Machine-learning estimates, not calculations

compound  space group  system  theory  result
β-Ga2O3  -  lithium atom occupying a gallium lattice site adjacent to an antimony atom occupying a gallium lattice site  ML-estimated hybrid DFT (HSE06)  binding energy (EF at midgap, isolated defects minus complex) 1.87 eV
HfO2  Pca21  Lu on Hf's site next to Ta on Hf's site  ML-hybrid DFT (HSE06)  binding energy (Lu_{Hf}^{0} + Ta_{Hf}^{+1} → (Lu_{Hf}-Ta_{Hf})^{+1}, isolated defects minus complex) 0.11 eV